Task: estimate the ML-r²SCANh result for Dy3SiS2 [Immm, no. 71] (remark: 4f levels left out).
Answer: estimated band gap 0.00 eV

Task: estimate the ML-HSE06 result for a (110) slab of Fe2Ac2S5 [Cmc21, no. 36] (from the bulk band edges).
Answer: ionization energy 5.08 eV

Q: What does ML-r2SCAN give for Ta2ClPt [Fm-3m, no. 225]?
A: The shear modulus is 31.3 GPa.

Task: estimate the ML-HSE06 result for Pm on Ba's site in BaCd2Si3O9 [P-1] (remark: further charges may be stable; 4f levels left out).
Answer: transition level above valence band (+1/0) 4.56 eV